Surrogate-model predictions

[estimated HSE06] HfO2 (Pca21), substitutional Be on the Hf site adjacent to the Y_Hf substitutional defect: binding energy (Fermi level at the host's own trapped hole's level) = 1.15 eV
[ML-HSE06] α-quartz SiO2, antimony in place of one silicon atom next to a Sn_Si substitution: binding energy in the neutral charge state = 0.19 eV
[ML-estimated HSE06] wurtzite GaN, C interstitial as a nearest neighbour of the Na-on-Ga substitution: defect-pair binding energy for Na_Ga(-2) + C_i(+1) → Na_Ga–C_i(-1) = 1.81 eV
[ML-predicted HSE06] α-Al2O3, Mo_Al-Zn_Al pair: binding energy with the Fermi level at mid-gap = 0.57 eV
[ML-estimated HSE06] 4H-SiC (P63mc), P atom occupying a C site paired with substitutional Sr on the Si sublattice: energy gain upon P_C(+1) + Sr_Si(-2) → P_C–Sr_Si(-1) = 0.89 eV
[ML-estimated HSE06] diamond cubic Si (Fd-3m), Se_Si-Na_i complex: E_B (neutral) = 0.57 eV